Within ML-r²SCAN+rVV10, P21/c Pb2O3(10-1) on I-42m Cu2HgGeS4(110) (remark: this method failed a lab check) is found to have a work of separation W_sep of 0.94 J/m^2.
Ta2B (001) on a Dy (0001) substrate was studied in ML-r²SCAN+rVV10 (remark: this method failed a lab check), where its work of separation W_sep equals 3.59 J/m^2.
AlP (110) on a SnF4 (001) substrate was studied in ML-r²SCAN+rVV10 (remark: this method failed a lab check), where its work of separation W_sep equals 0.99 J/m^2.
Within ML-r²SCAN+rVV10, ScB2 (10-11) on a RbHoSe2 (10-11) substrate, coincidence cell 3 (remark: this method failed a lab check) is found to have a work of separation W_sep of 0.63 J/m^2.
cubic ZnS (100) on a Cu3TaSe4 (110) substrate was studied in ML-r²SCAN+rVV10 (remark: this method failed a lab check), where its work of separation W_sep equals 0.87 J/m^2.
Pm-3m KZnF3(110) on P-3m1 Sm2O2Se(01-11) was studied in ML-r²SCAN+rVV10 (remark: this method failed a lab check), where its work of separation W_sep equals 0.87 J/m^2.
Within ML-r²SCAN+rVV10, ZnO (0001)A on a PbTi3O7 (001) substrate (remark: this method failed a lab check) is found to have a work of separation W_sep of 1.82 J/m^2.
Within ML-r²SCAN+rVV10, I-4 Zr3Te(110) on Pm-3m LaCd(110) (remark: this method failed a lab check) is found to have a work of separation W_sep of 2.41 J/m^2.